Estimated by a model fitted to DFT

- NaI(100) (Fm-3m)/NiF$_{2}$(100) (P4$_{2}$/mnm) interface: ML-predicted r2SCAN+rVV10 W$_{sep}$ 0.5 J/m2
- Pm-3m Cu3Au(111) on P-3m1 HfTe2(0001): ML-predicted r2SCAN+rVV10 W$_{sep}$ 0.9 J/m2
- P-3m1 HfS2(0001) on P-4m2 CdZnTe2(100) [zincblende (110)]: ML-predicted r2SCAN+rVV10 W$_{sep}$ 0.2 J/m2
- P6422 TaSi2(10-11) on F-43m BP(110): ML-predicted r2SCAN+rVV10 (remark: this method failed a lab check: work of separation) W$_{sep}$ 2.4 J/m2
- Os(0001) coating on BaO-terminated BaSnO$_{3}$(001): ML-predicted r2SCAN+rVV10 (remark: this method failed a lab check: a work of adhesion's change between two substrates) W$_{sep}$ 0.8 J/m2
- V$_{2}$AlC(0001) (P6$_{3}$/mmc)/NbSi$_{2}$(10-11) (P6$_{2}$22) interface: ML-predicted r2SCAN+rVV10 W$_{sep}$ 4.5 J/m2
- Sc$_{5}$Si$_{3}$(0001) (P6$_{3}$/mcm)/CuAu(110) (P4/mmm) interface: ML-predicted r2SCAN+rVV10 W$_{sep}$ 3.3 J/m2
- Pnma NiGe(101) on P42/mnm ZnF2(110): ML-predicted r2SCAN+rVV10 (remark: this method failed a lab check: work of separation) W$_{sep}$ 0.5 J/m2
- Ca(111) coating on baddeleyite-structured ZrO$_{2}$(111): ML-predicted r2SCAN+rVV10 (remark: this method failed a lab check: a work of adhesion's change between two substrates) W$_{sep}$ 1.4 J/m2
- Zr$_{2}$Si(211) (I4/mcm)/RbLuSe$_{2}$(0001) (R-3m) interface: ML-predicted r2SCAN+rVV10 (remark: this method failed a lab check: work of separation) W$_{sep}$ 0.3 J/m2
- TiRu(110) (Pm-3m)/NiB(111) (Cmcm) interface: ML-predicted r2SCAN+rVV10 W$_{sep}$ 4.5 J/m2
- Ti$_{3}$SiC$_{2}$(0001) (P6$_{3}$/mmc)/YSi(001) (Cmcm) interface: ML-predicted r2SCAN+rVV10 W$_{sep}$ 2.7 J/m2
- V$_{3}$Si(110) (Pm-3n)/KBr(110) (Fm-3m) interface: ML-predicted r2SCAN+rVV10 (remark: this method failed a lab check: work of separation) W$_{sep}$ 0.9 J/m2
- Ca(111) coating on tetragonal zirconia-structured HfO$_{2}$(101): ML-predicted r2SCAN+rVV10 (remark: this method failed a lab check: a work of adhesion's change between two substrates) W$_{sep}$ 1.1 J/m2
- Pt$_{3}$Ge$_{2}$(100) (Pnma)/Nb$_{2}$O$_{5}$(111) (C2/c) interface: ML-predicted r2SCAN+rVV10 (remark: this method failed a lab check: work of separation) W$_{sep}$ 1 J/m2
- Fd-3m YRh2(110) on I-42d ZnSnSb2(110): ML-predicted r2SCAN+rVV10 (remark: this method failed a lab check: work of separation) W$_{sep}$ 2.6 J/m2